* monoclinic SrCa7H8N16 (space group P2/c): ML-r²SCAN electron band mass 1.67 mₑ
* triclinic Sc2Cr6GePb3S16 (space group P-1): ML-r²SCAN electron band mass 2.29 mₑ
* monoclinic Cs2Na2Hf2MgBr14 (space group Cm): ML-r2SCAN+rVV10 electron band mass 3.9 mₑ
* orthorhombic YSi2N3 (space group Pnma): ML-r²SCAN electron band mass 0.78 mₑ
* tetragonal Tl2VBr4F2 (space group I4_1/acd): ML-r2SCAN+U electron band mass 6.6 mₑ
* RbNb3VCl11 (space group Pnma): ML-r2SCAN+U electron band mass 19.3 mₑ
* monoclinic La(SH)S (space group P2_1/m): ML-r²SCAN electron band mass 1.10 mₑ
* tetragonal AgGd(SeO4)2 (space group I-4): ML-r²SCAN electron band mass 0.48 mₑ